Formula	Symmetry	Method	Predicted band gap [eV]
Mg2Ru5GaB2	Pmc21	ML-HSE	0.00
MgIn2SiSb4	I-42m	ML-HSE06+D3	1.10
Zr3Pd4Sn4	I-42m	ML-HSE	0.54
Ba₄Mn₇Te₈O₈	#139	ML-HSE	0.00